formula  method  remark  electron injection barrier [eV]
Pd5In3 on SiGe(001)  ML-r2SCAN with HSE06 band edges  this method failed a lab check  0.75